Mg2Sn7Sb6Te12Se7 sample notes — ML-estimated high-frequency dielectric constant should be 17.2.

The room-temperature ML-estimated Debye temperature for Fm-3m Rh2VC is approximately 448 K.

The ML-estimated bulk modulus of Tb3.75Hf1.25B6 is generally given as 139 GPa.

# ML-estimated atomic volume of LuFe0.83Mn0.17O3: 11.32 Å³ per atom

Typical ML-estimated band-gap energy of TlLi3S2: 3.00 electronvolts

RT ML-estimated band gap E_g of MnBeSe2: 2.59 electron-volts

The room-temperature ML-estimated formation enthalpy of CsLuS2O8 is -2.33 eV/atom.

Property summary for NdTeBr: ML-estimated formation enthalpy, -1.85 eV/atom.

If I recall correctly, Pd3In has an ML-estimated linear thermal expansion coefficient of 13.2 10⁻⁶/K.

-- ML-estimated high-frequency dielectric constant of Sn0.1Si0.9Ag2S3 is 5.1

If I recall correctly, CrAgMo2O8 has an ML-estimated band gap of 1.81 eV.

// Na0.6Li0.4BiO2: ML-estimated highest phonon frequency is 630 cm-1